Estimates for ideal, clean interfaces

With ML-r2SCAN+rVV10, we obtain for P63/mmc Cr2AlC(0001) on R-3c Ba3W2O9(01-12) (remark: this method failed a lab check: work of separation) a W<sub>sep</sub> of 1.17 J/m².
Calculations on a film of orthorhombic BiInO<sub>3</sub>(100) on cubic RbF(100) with ML-r2SCAN+rVV10 yield a W<sub>sep</sub> of 0.44 J/m².
With ML-r2SCAN+rVV10, we obtain for a film of hexagonal Na<sub>3</sub>P(10-10) on hexagonal CdSe(0001)A a W<sub>sep</sub> of 0.7 J/m².
Calculations on a film of orthorhombic TiB(101) on orthorhombic InS(010) with ML-r2SCAN+rVV10 (remark: this method failed a lab check: work of separation) yield a W<sub>sep</sub> of 3.72 J/m².
With ML-r2SCAN+rVV10, we obtain for a film of hexagonal Ru(10-11) on tetragonal Hf<sub>3</sub>Si<sub>2</sub>(110) a W<sub>sep</sub> of 5.97 J/m².
Calculations on a film of orthorhombic ZrSi<sub>2</sub>(010) on cubic BN(110) with ML-r2SCAN+rVV10 (remark: this method failed a lab check: work of separation) yield a W<sub>sep</sub> of 2.16 J/m².
With ML-r2SCAN+rVV10, we obtain for a film of cubic NdB<sub>6</sub>(111) on hexagonal Pt<sub>2</sub>Ge(11-21) a W<sub>sep</sub> of 2.29 J/m².
With ML-r2SCAN+rVV10, we obtain for a film of hexagonal Hf<sub>5</sub>Ge<sub>3</sub>(0001) on hexagonal BaAl<sub>2</sub>O<sub>4</sub>(0001) (remark: this method failed a lab check: work of separation) a W<sub>sep</sub> of 1.87 J/m².
Calculations on I4/mmm WSi2(101) on P63/mmc MoSe2(0001) with ML-r2SCAN+rVV10 (remark: this method failed a lab check: work of separation) yield a W<sub>sep</sub> of 0.36 J/m².
Calculations on a film of orthorhombic Ti<sub>2</sub>Se(110) on hexagonal Zn(0001) with ML-r2SCAN+rVV10 yield a W<sub>sep</sub> of 2.34 J/m².
With ML-r2SCAN+rVV10, we obtain for a film of cubic V<sub>3</sub>Si(110) on hexagonal Ti<sub>2</sub>GaN(0001) a W<sub>sep</sub> of 4.2 J/m².
With ML-r2SCAN+rVV10, we obtain for a film of tetragonal Nb<sub>5</sub>Ge<sub>3</sub>(110) on cubic V<sub>3</sub>Sb(100) a W<sub>sep</sub> of 4.13 J/m².